In0.5Ga0.5P/Al0.25Ga0.75As0.8125Sb0.1875 on GaP0.875Sb0.125(001) by ML-HSE06 with spin–orbit coupling (remark: this method failed a lab check) → CBO (second layer − the first layer) 0.0 eV
triclinic CuF₂H₈MgNb₂V [No. 2] by ML-HSE → predicted E_gap 0.8 eV
Ta2O3 [P4/m], (111) surface by ML-r²SCAN → surface energy 1.5 J m-2
amorphous Ir65B23Y12 by ML-r²SCAN (remark: a learned potential made the glass) → ΔEf -0.4 eV atom⁻¹
Pm-3m YbIn(110)/Immm Na₂PtO₂(010), lattice match 3 by ML-r2SCAN+rVV10 with HSE06 band edges (remark: this method failed a lab check) → Schottky barrier to the conduction band 1.2 eV
Fm-3m ZrN(100) grown on R-3m Sb₂Te₂Se(0001) by ML-r2SCAN+rVV10 (remark: this method failed a lab check) → separation work 0.9 J m-2
amorphous In₀.₆Y₀.₄O₀.₉₁N₀.₃₉/monolayer MoTe₂ by ML-r2SCAN with hybrid band edges (remark: a learned potential made the glass; this method failed a lab check) → CBO (insulator − the semiconductor) 0.2 eV
a-Ge₁₉Sb₄₉Te₃₂ by ML-r2SCAN with HSE06's shift (remark: a learned potential made the glass; this method failed a lab check) → predicted Tauc optical gap 0.3 eV
BaY2InCu3O12 [P-1] by ML-r2SCAN+U → electron band mass 2.2 mₑ
monolayer h-BN on TiC(100) by ML-r2SCAN+rVV10 with HSE06 band edges (remark: this method failed a lab check) → Schottky barrier to the conduction band 3.1 eV
Ba₀.₅Pb₀.₅ZrO₃/SrZrO₃ heterojunction, strained to GdScO₃ (001) by an ML model of a dielectric-dependent hybrid with spin–orbit coupling (remark: this method failed a lab check) → CBO (second layer − the first layer) 0.8 eV
BaPd2Cd3 [P6/mmm] by ML-HSE → predicted E_gap 0.0 eV